These calculated values have been blurred a little, so none is exact.

The short answer is that the approximate HSE06+SOC electron barrier from the first layer into the second for the Al₀.₂₅Ga₀.₇₅Sb/In₀.₀₆₂₅Ga₀.₉₃₇₅Sb interface, strained to GaSb (001) is about -0.19 eV.
Property: binding energy (positive if they attract) (between neutral defects); system: N on O's site next to Si on In's site in bixbyite In2O3 (Ia-3); approximate HSE06 hybrid DFT value: 1.36 eV.
Property: binding energy (positive if they attract) (Fermi level at the conduction band's bottom); system: the (Hf_La + Zr_La) complex in hexagonal lanthanum oxide; approximate HSE06 hybrid DFT value: about 0.3 eV.
Approximate r2SCAN (VASP, relaxed, force limit: 0.01) puts the segregation energy from the bulk for B substituting for Si in the amorphous Ti₀.₃₃(Si,Ge)0.67 film of a contact to Si₀.₅Ge₀.₅ (sample 2, site 10, 6 Ti and 3 Si neighbors) at -0.26 eV.
In the approximate r2SCAN meta-GGA description of crystalline WN on amorphous HfSiO₄, with 7 interfacial O atoms per nm² (remark: a learned potential made the glass), the unrelaxed work of separation is about 1.77 J/m².
As for a substitutional Si impurity (Ga or In site) at the In₀.₅Ga₀.₅P/GaAs(001) interface (1.56×10¹⁴ per cm²), the partition energy (inside In0.5Ga0.5P less inside GaAs) with approximate r2SCAN meta-GGA comes out at -0.3 eV.
Within approximate r2SCAN (VASP, relaxed), the shift of the electron barrier for B_Ge at the a-Ti₀.₃₃(Si,Ge)0.67/Si₀.₅Ge₀.₅ contact (plane 5, site 3, 1 Ge + 3 Si neighbours, sample 4) comes to 0.8 eV.
In the case of V_As-mediated S_As diffusion in gallium arsenide (GaAs) (q = +2) (remark: The guest and the vacancy have formal charges of one sign, so they may repel, and be kept together only by the definition), the migration barrier (in all three dimensions) from approximate r2SCAN meta-GGA is about 1.61 eV.
In the case of Tiᵢ diffusion in monoclinic hafnium oxide (q = +4), the migration barrier (along [1 0 1]) from approximate HSE06 hybrid DFT is about 1.95 eV.
Based on approximate r2SCAN+rVV10 with HSE06 band edges, the valence offset (film less substrate) for SrS₂ (112) [I4/mcm] grown on Ba₂BiSbO₆ (112̄0) [R3̄] is estimated at about 1.5 eV.
Turning to the (Sn_Hf + W_Hf) complex in monoclinic hafnium oxide, the approximate r2SCAN meta-GGA binding energy (positive if they attract) (Sn_Hf(-2) + W_Hf(-1) → Sn_Hf–W_Hf(-3)) amounts to about -0.2 eV.
Question: For PtSe2 on TiNBr, what is the electron barrier from the lower sheet into the upper in approximate r2SCAN+rVV10 with HSE06 band edges? Answer: about 1.41 eV.
